Rough figures, taken from calculations and perturbed at random.

For Al substituting for Ge or Si at the interface of Ge grown on Si₀.₂₅Ge₀.₇₅(001) (1.59×10¹⁴/cm²) (remark: the alloy is an ordered stand-in), we find the approximate DFT-r2SCAN energy difference ΔE for Ge-site substitution in the first Ge atomic layer, measured from the main interface site to be 0.0 eV.
Approximate DFT-HSE06 energy difference ΔE for Ge-site substitution in the first Ge atomic layer, measured from the main interface site for Cl as an interstitial at the interface of Ge on Si(001) (1.69×10¹⁴ per cm²) (remark: another sort of site lies lower): -0.41 eV.
Using approximate DFT-HSE06, we find that the energy difference ΔE for Si-site substitution in the first Si atomic layer, measured from the main interface site for Se_Ge or Se_Si at the Ge/Si(001) interface (1.69×10¹⁴/cm²) is about 0.02 eV.
For the energy for Ge-site substitution in the sixth atomic plane of Ge with respect to the main interfacial site of In_Ge or In_Si at the Si₀.₅Ge₀.₅/Ge(001) heterointerface (1.55×10¹⁴/cm²) (remark: the alloy is an ordered stand-in), approximate DFT-r2SCAN yields 0.0 eV.
The approximate DFT-r2SCAN data give the E_rel (substitutional, Si atomic layer 3, main interface site = 0) for P_Ge or P_Si at the Ge/Si(110) interface (1.59×10¹⁴/cm²) as -0.04 eV.
The energy difference ΔE for Si-site substitution in the first Si atomic layer, measured from the main interface site for N in place of Ge or Si at the interface of Si0.5Ge0.5 on Si(110) (1.19×10¹⁴ per cm²) (remark: another sort of site lies lower; the alloy is an ordered stand-in), according to approximate DFT-HSE06, is -0.02 eV.
For Se_Ge or Se_Si at the Si₀.₅Ge₀.₅/Ge(001) heterointerface (1.55×10¹⁴/cm²) (remark: the alloy is an ordered stand-in), the approximate DFT-r2SCAN energy for Ge-site substitution in the sixth atomic plane of Ge with respect to the main interfacial site is 0.2 eV.
The table lists the approximate DFT-HSE06 energy at the Ga site in the second atomic layer of In₀.₅Ga₀.₅As relative to the main interface site for Fe replacing Al, Ga or In at the interface of In₀.₅Al₀.₅As grown on (001) In₀.₅Ga₀.₅As (1.44×10¹⁴/cm²) as -0.04 eV.
Result for the GaAs/Ge(110) heterojunction with N replacing an interfacial Ge atom (1.46×10¹⁴/cm²), approximate DFT-HSE06 level, total energy with the impurity replacing Ge in the interior of Ge minus that with it at the main interface site: about 0.3 eV.
In the approximate DFT-r2SCAN description of substitutional O on the As site at the Al₀.₂₅Ga₀.₇₅As/GaAs(001) interface (1.56×10¹⁴/cm²), the relative energy (As site in bulk-like Al₀.₂₅Ga₀.₇₅As vs. main interface site) is 0.04 eV.
The relative energy (substituting for Ga in atomic layer 3 of GaAs, vs. main interface site) for Al substituting for Ga or In at the In₀.₂₅Ga₀.₇₅As/GaAs(001) interface (1.56×10¹⁴/cm²), according to approximate DFT-r2SCAN, is 0.0 eV.
Based on approximate DFT-HSE06, the relative energy (Ga site in bulk-like GaAs vs. main interface site) for Al substituting for Ga or In at the In₀.₅Ga₀.₅P/GaAs(001) interface (1.56×10¹⁴/cm²) is estimated at about 0.13 eV.
If approximate DFT-r2SCAN is used for Si₀.₇₅Ge₀.₂₅ on (001) Si with Sb substitution for either Ge or Si at the interface (1.69×10¹⁴/cm²) (remark: the alloy is an ordered stand-in), the resulting energy at the Ge site in the second atomic layer of Si₀.₇₅Ge₀.₂₅ relative to the main interface site is about 0.02 eV.
Approximate DFT-r2SCAN | Sn_Ge or Sn_Si at the Ge/Si(110) interface (1.59×10¹⁴/cm²) | E_rel (substitutional, Si atomic layer 3, main interface site = 0) | -0.01 eV
The approximate DFT-r2SCAN number for the relative energy (In site in bulk-like In₀.₅Ga₀.₅As vs. main interface site) of Fe substituting for Ga or In at the In₀.₅Ga₀.₅As/InP(001) interface (1.43×10¹⁴/cm²) is 0.1 eV.
Turning to Al substituting for Ga or In at the In₀.₅Ga₀.₅As/InP(001) interface (1.43×10¹⁴/cm²), the approximate DFT-HSE06 relative energy (Ga site in bulk-like In₀.₅Ga₀.₅As vs. main interface site) amounts to 0.2 eV.
